Provenance: each value below was estimated by a machine-learned model emulating the named method, and none was calculated or measured. Some random noise has been added.

In the ML-estimated r2SCAN description of an interface between Zr5Si3 (Mn5Si3 type) and Ge(110) containing Li at an interstitial site (remark: an idealized interface), the best-site segregation energy is -0.7 eV.
ML-estimated r2SCAN | the Hf_i defect in the interfacial region of amorphous Al0.6Ti0.4O1.7/Si(001) (remark: an idealized interface; a learned potential made the glass) | bulk-to-interface segregation energy | -2.6 eV
For PtSi on SiGe(110) with an extra Fe atom between lattice sites at the interface (remark: an idealized interface), the ML-estimated r2SCAN dopant segregation energy (positive if the dopant prefers the semiconductor interior to every interface site) is -1.42 eV.
In this work, the segregation energy (final minus initial energy as the dopant leaves the semiconductor interior for the best interface site) for one W atom in an interstitial position at the Si(111) face beneath a layer of Nb3Ir (remark: an idealized interface) at the ML-estimated r2SCAN level is -2.3 eV.
Method: ML-estimated r2SCAN; property: dopant segregation energy (best interface site relative to the semiconductor interior, negative if the interface is preferred); structure: an interstitial C atom where ZrNi3 (relaxed from COD 1523228) meets Si(001) (remark: an idealized interface); value: about -2.3 eV.
Property: bulk-to-interface segregation energy; system: an interface between CoSi (FeSi type) and Ge(111) containing interstitial vanadium (remark: an idealized interface); ML-estimated r2SCAN value: -2.5 eV.
ML-estimated r2SCAN predicts the bulk-to-interface segregation energy for the Zr5Ge3/SiGe(110) heterointerface hosting an extra Cu atom between lattice sites (remark: an idealized interface) to be -1.3 eV.
The table lists the ML-estimated r2SCAN energy of segregation (dopant at the optimal interface site minus dopant in the semiconductor) for an interface between OsB2 (relaxed from COD 1510804) and Ge(001) containing substitutional Be (remark: an idealized interface) as about -0.8 eV.
With ML-estimated r2SCAN, the interfacial dopant segregation energy for a single C interstitial at the interface of Ge(001) with an overlayer of CaGe (remark: an idealized interface) is -1.9 eV.
ML-estimated r2SCAN predicts the dopant segregation energy for a substitutional Ge atom at the buried interface of Mo3Ge (A15)-covered Si(001) (remark: an idealized interface) to be 0.2 eV.
The ML-estimated r2SCAN segregation energy (energy change on moving the dopant from inside the semiconductor to its most stable interface site) for one B atom in an interstitial position at an interface site in the Ni2B/Si(001) stack (remark: an idealized interface) is -3.36 eV.
For reference, the ML-estimated r2SCAN segregation energy (best interface site versus semiconductor bulk, negative values favour pile-up) for interstitial Au at the Si(111) face beneath a layer of YB2 (relaxed from COD 1510853) (remark: an idealized interface) is -1.9 eV.
The predicted segregation energy (dopant energy at the best interface site minus that inside the semiconductor) for one Te atom in place of a host Si atom at the plane of contact between amorphous Nb2O5 and Si(001) (remark: an idealized interface; a learned potential made the glass), using ML-estimated r2SCAN, is -0.9 eV.
The ML-estimated r2SCAN solute segregation energy (energy with the dopant at its preferred interface site less that with it in the semiconductor) for Se occupying one Si site in the interfacial region of Au3Zn/Si(111) (remark: an idealized interface) is -1.5 eV.
With the ML-estimated r2SCAN functional, the segregation energy for Ga at a site normally held by Si at the interface of Si(111) with an overlayer of PtIn2 (remark: an idealized interface) works out to -1.3 eV.
Method: ML-estimated r2SCAN; property: segregation energy (best interface site versus semiconductor bulk, negative values favour pile-up); structure: a single Ru interstitial at an interface site in the RhGe/Si(001) stack (remark: an idealized interface); value: about -2.50 eV.
As for an interstitial vanadium atom where Lu meets Si(111) (remark: an idealized interface), the interface segregation energy with ML-estimated r2SCAN comes out at about -3.07 eV.
